formula	symmetry	system	method	remark	result
Hf3 N2 Zr1	P-3m1	-	ML-DFT-r2SCAN	-	unscreened plasma frequency 3.33 eV
Al1 Cd1 Cu1 Se3	Cm	-	ML-DFT-r2SCAN	-	heat of formation -0.72 eV/atom
Pd1 Se5 Y6	C2/m	-	ML-r2SCAN+rVV10	-	unscreened plasma frequency 1.72 eV
C2/m MnPS3(001)/Cmc21 Si2N2O(110) interface	-	-	ML-r2SCAN+rVV10 with HSE06 band edges	-	valence band offset ΔEv (positive if lower in the substrate) 0.15 eV
AlxGa1−xAs (x = 0.125)/AlP heterojunction, (110) orientation, at the in-plane lattice constant of In0.125Al0.875P	-	-	ML-HSE06 + spin-orbit coupling	this method failed a lab check	conduction band offset ΔEc (positive if lower in the first layer) -0.44 eV
Pt	Fm-3m	dilute In solute	ML-DFT-r2SCAN	-	enthalpy of solution from the pure element -1.69 eV
Li1 Mn1 N2 P3	P21/c	Vac_N defect	ML-r2SCAN with HSE06 band edges	further charges may be stable	ε(0/-) − Ev 1.37 eV
S2 Si1 Zn2	P31m	(10-10) slab	ML-DFT-r2SCAN	-	VBM depth below vacuum 5.17 eV
As1 Cd1 P1 Si1	Cc	C_As defect	ML-DFT-HSE06	further charges may be stable	ε(0/-) − Ev 0.01 eV
AlSb/In0.125Ga0.875As0.1875Sb0.8125 heterojunction, (001) orientation, at the in-plane lattice constant of InP	-	-	ML-HSE06 + spin-orbit coupling	this method failed a lab check	valence band offset ΔEv (positive if lower in the second layer) -0.35 eV
amorphous Sb40Se13Te18S29	-	-	ML-r2SCAN with HSE06's shift	a learned potential made the glass; this method failed a lab check	estimated Tauc gap 1.16 eV
Fm-3m LiCl(100) grown on P63/mmc C(0001), fit 2	-	-	ML-r2SCAN+rVV10	this method failed a lab check	ideal work of separation (W_sep) 0.28 J/m^2
IrNi	Pmma	-	ML-DFT-PBEsol	-	resistivity ρ at 300 K 19.4 uOhm cm
K1 Mo2 O14 Sb3	R-3m	-	ML-DFT-HSE06	-	estimated band gap Eg 4.06 eV
S0.45Ge0.39Se0.16 glass	-	-	ML-r2SCAN+D3	a learned potential made the glass	estimated electronic band gap ignoring tail states 1.96 eV
amorphous As34Ge12Sb13S29Se12	-	-	ML-DFT-HSE06	a learned potential made the glass	estimated electronic band gap ignoring tail states 2.00 eV